Values estimated by a neural network for materials that may not exist (not simulated directly):

## Al1 C2 V5 (space group Immm)
ML-DFT-r2SCAN results
Drude plasma frequency: 3.19 eV